According to ML-r²SCAN shifted to the HSE06 gap, Rb6ZnGe2 (P-62m, No. 189) has an efficiency of an ideal solar cell 0.5 μm thick by direct absorption of 8 %.